Compound	Space group	Method	Formation energy from the elements [eV per atom]
Bi6Co3Ga	P21/m, #11	ML-r²SCAN	0.16
Na5Li5Ti7Bi7O32	P-1, #2	ML-r²SCAN+rVV10	-2.27